ML estimates:

| formula | symmetry | case | theory | remark | result |
|---|---|---|---|---|---|
| RuAl(110) bonded to TiAl-terminated antiperovskite-structured Ti$_{3}$AlN(001) | - | - | ML-r2SCAN+rVV10 | this method failed a lab check | interfacial work of separation 4.02 J/m^2 |
| Ti$_{8}$V$_{2}$SiN$_{8}$ | Cmmm | - | ML-r2SCAN meta-GGA | - | ρ(300 K) 65 micro-ohm cm |
| bilayer MnMoTeO$_{6}$ | - | - | ML-r2SCAN+rVV10 | this method failed a lab check | work of adhesion 0.534 J/m^2 |
| Ca3Pd2Cd2 | Pbcm | (110) surface | ML-DFT (PBEsol) | - | work function 3.19 eV |
| arsenic telluride(0 1 1) surface | P$\bar{1}$ | from the bulk band edges | ML-r2SCAN+rVV10 | - | IP 5.01 eV |
| crystalline HfMgN$_{2}$ gate electrode on HfO$_{2}$, with 2 interfacial O atoms per nm² | - | - | ML-r2SCAN meta-GGA | a learned potential made the glass | unrelaxed W$_{ad}$ 3.88 J/m^2 |
| Ba3Li3Ag3Ge3Te4S8 | C2 | - | ML-r2SCAN and r2SCAN+rVV10 | - | electronic dielectric constant 6.24 |
| NaLaHg$_{2}$Ti$_{4}$O$_{12}$ | Imm2 | - | ML-r2SCANh | - | electronic dielectric constant 5.82 |
| Ta6Al2Ge9As | C2 | (100) surface | ML-DFT-LDA | - | surface formation energy 1.91 J/m^2 |
| NbP4O12 | C2/c | - | ML-HSE06 hybrid DFT | - | electronic dielectric constant 2.64 |
| Ga$_{2}$AsSb(110)/Ru$_{2}$Si interface | - | - | ML-r2SCAN meta-GGA | - | interfacial energy per unit area (γ$_{int}$) 0.82 J/m^2 |
| Mn2Cr2SO12 | Fddd | - | ML-r2SCAN+U | without LO-TO splitting | ω$_{max}$(Γ) 1119 1/cm |
| Pd$_{7}$P$_{3}$ | R$\bar{3}$ | neutral P-site vacancy, P-rich | ML-r2SCAN meta-GGA | - | defect formation energy 1.77 eV |
| barium magnesium tungstate | Fm$\bar{3}$m | H interstitial, in the growth that favours it most | ML-r2SCAN with HSE06 band edges | further charges may be stable | defect formation enthalpy with the Fermi energy at midgap 0.68 eV |
| LaCu$_{5}$P$_{2}$ | Immm | - | ML-r2SCAN meta-GGA | - | plasma frequency 4.00 eV |
| FeCo$_{2}$Ga$_{3}$(1 1 0) surface | P4/mmm | - | ML-r2SCAN meta-GGA | - | meta-GGA (r2SCAN) adsorption energy for *Cl -1.24 eV |
| InAlAs$_{2}$(110)/PdAs$_{2}$ interface | - | - | ML-r2SCAN with HSE06 band edges | this method failed a lab check | electron barrier height 0.73 eV |
| P6222 TaGe2(0001) on Ama2 Sr2GeSe4(010) | - | - | ML-r2SCAN+rVV10 | this method failed a lab check | interfacial work of separation 0.91 J/m^2 |
| IrCSCl$_{3}$F$_{2}$(0 2 1) surface | Pnma | - | ML-r2SCAN+rVV10 | - | surface formation energy 0.16 J/m^2 |
| ZrSiSe/1L SnSe contact | - | - | ML-r2SCAN+rVV10 | - | work per unit area to rigidly separate the interface 0.38 J/m^2 |
| HoBiO$_{3}$ | Pnma | - | ML-r2SCAN+rVV10 | - | conduction-band effective mass 0.87 m_e |
| SrCuZn2F8 | P3 | - | ML-HSE06 hybrid DFT | - | electronic dielectric constant 2.22 |
| Ga$_{7}$O$_{3}$(PO$_{4}$)$_{5}$ | C2 | - | ML-r2SCAN meta-GGA | - | total (electronic + ionic) dielectric constant 6.01 |
| Ca$_{3}$Ta$_{6}$Ge$_{4}$O$_{26}$ | P$\bar{6}$2m | Ta-site Zr, in the growth that favours it most | ML-r2SCAN with HSE06 band edges | further charges may be stable | defect formation enthalpy with the Fermi energy at midgap 0.64 eV |